Estimates, from a fitted model

# ML-estimated highest phonon frequency [cm⁻¹]; ML-estimated total thermal conductivity [W/mK]; ML-estimated enthalpy of formation [eV/atom]; ML-estimated isotropic shear modulus [gigapascals]; ML-estimated Debye θ [K]
Fe2NiTe4 = 244, 5.3, -0.21, 26, 217
MnPbO4 = 703, 5.4, -1.4, 72, 402
Ca3Si50C8 = 699, 13.2, -0.02, 66, 633
Zn2VHO5 = 2125, 2.22, -1.9, 34, 391
Zn3Cu3Te2O12 = 758, 3.53, -1.3, 50, 411
Eu2ZnSnO6 = 652, 4.38, -2.7, 64, 395
Li2SmClO2 = 587, 2.22, -2.9, 43, 409
Zn3Ag2F8 = 510, 1.77, -2.2, 25, 302
BiN2 = 1045, 8.0, 0.59, 52, 270
Si0.9457Ge0.0193Al0.041O2H0.017 = 1241, 5.0, -3.1, 46, 609
SrV4Te6 = 250, 1.37, -0.74, 25, 206
EuNiO2 = 455, 5.1, -2.3, 62, 368
Pb3SeO6 = 819, 1.14, -1.1, 16, 187
TmBr3 = 212, 1.31, -2.2, 9, 139
FeCoSb = 257, 18.2, -0.09, 59, 333
CaNiP2Br2O12 = 1139, 1.98, -1.4, 29, 389
Ba4TaAlO8 = 774, 1.44, -3.3, 51, 338
CuPt0.8Zr0.2F6 = 648, 1.79, -1.9, 17, 240
EuSi3 = 405, 9.6, -0.44, 53, 384
Rb3Cd2Cl9 = 289, 0.92, -1.7, 8, 168
Mg2Al8Cu3Sb2O22 = 836, 5.1, -2.7, 110, 697
LiCSO = 1672, 2.76, -1.1, 13, 326
K2NaGa0.99V0.01F6 = 542, 2.65, -3.1, 28, 399
SnGe0.95Si0.05S3 [P21/c] = 486, 1.39, -0.47, 15, 214